Values estimated by a neural network for known or invented materials (not simulated directly).

We ran ML-r²SCAN on Fe3Co on amorphous HfO2 (remark: a learned potential made the glass; this method failed a lab check) and found that its effective work function is 4.2 eV.
When Na2PdPtIn [Cc] is calculated with ML-GGA-PBEsol, the ρ(300 K) is 12 μΩ·cm.
When Lu₃Si₅/H-terminated diamond (110) is calculated with ML-r²SCAN, the interface energy is 0.4 J m⁻².
We ran ML-r²SCAN on Al₉La₂PdRu₂Sc₂ [No. 99] and found that its ρ(300 K) is 34 μΩ·cm.